crystal  symmetry  system  functional  CBM depth below vacuum [eV]
ZnSO4(010) surface  Cmcm  from the bulk band edges  ML-DFT-HSE06  3.60
RbKSb2O4  C2  (101) surface, from the bulk band edges  ML-DFT-HSE06  1.49
BaSiF6(10-10) surface  R-3m  from the bulk band edges  ML-DFT-r2SCAN  0.58
MnCdCu2Ge2PbSe8  Ama2  (011) surface, from the bulk band edges  ML-r²SCAN+rVV10  4.25